# Machine-learning estimates for materials that may not exist (not calculations)

Formula & Space group & Theory & ε$_∞$ \\
\hline
intermetallic Rb$_2$PdBi$_2$ & Cmcm & ML-HSE06 & 9.3 \\